Estimated by a model fitted to DFT

| Compound | Theory | Remark | Work of separation [J/m²] |
|---|---|---|---|
| potassium (111) (Im-3m) with a HoRh (111) (Pm-3m) overlayer | ML-estimated r2SCAN+rVV10 | - | 1.07 |
| Pbcn Mo2C(010) on P63/mmc Mg(0001) | ML-estimated r2SCAN+rVV10 | - | 2.88 |
| PbTi₃O₇ (100) (P2₁/m) with a Nb₃Te₄ (10-10) (P6₃/m) overlayer | ML-estimated r2SCAN+rVV10 | this method failed a lab check: work of separation | 1.42 |
| V₈N (100) (P4₂/mnm) with a copper diselenide (101) (Pnnm) overlayer | ML-estimated r2SCAN+rVV10 | - | 4.67 |
| potassium tetrafluoroaluminate (001) (P4/mbm) with a dinickel germanide (001) (Pnma) overlayer | ML-estimated r2SCAN+rVV10 | this method failed a lab check: work of separation | 0.25 |
| C2/m Ni3Sn4(100) on Pmc21 AlInN2(110) [wurtzite (10-10)] | ML-estimated r2SCAN+rVV10 | this method failed a lab check: work of separation | 2.03 |
| Pm-3m SrTl(110) on Pna21 BiInO3(010) | ML-estimated r2SCAN+rVV10 | this method failed a lab check: work of separation | 1.75 |
| Pm-3m ScRh3(110) on F-43m CuBr(100) | ML-estimated r2SCAN+rVV10 | this method failed a lab check: work of separation | 1.74 |
| Pm-3m ScRh3(100) on P-6m2 TaN(10-11) | ML-estimated r2SCAN+rVV10 | - | 5.13 |
| I4/mcm TiSb2(101) on I-42d AgGaSe2(101) | ML-estimated r2SCAN+rVV10 | this method failed a lab check: work of separation | 0.97 |
| P63/mmc Pt2B(0001) on Cmce KO(111) | ML-estimated r2SCAN+rVV10 | this method failed a lab check: work of separation | 0.74 |
| osmium diphosphide (101) (Pnnm) with a thulium oxyiodide (001) (P4/nmm) overlayer | ML-estimated r2SCAN+rVV10 | - | 0.38 |
| InGaO₃ (0001) (P6₃/mmc) with a Co₂MnGa (111) (Fm-3m) overlayer | ML-estimated r2SCAN+rVV10 | this method failed a lab check: work of separation | 2.48 |
| barium peroxide (001) (I4/mmm) with a molybdenum trioxide (100) (Pnma) overlayer | ML-estimated r2SCAN+rVV10 | - | 0.57 |
| R-3m Bi(01-12) on Fm-3m Ag(110) | ML-estimated r2SCAN+rVV10 | - | 1.31 |
| P63/mmc Sr(0001) on P6/mmm TaB2(10-11) | ML-estimated r2SCAN+rVV10 | - | 1.85 |